non-crystalline niobium-germanium-sulfur (50 at.% Nb, 32 at.% Ge and 18 at.% S) by ML-r2SCAN+rVV10 (remark: a learned potential made the glass) → mass density (ρ) 6.96 g/cm³
amorphous Fe oxynitride with 50% N by ML-r2SCAN+rVV10 (remark: a learned potential made the glass) → mass density (ρ) 5.38 g/cm³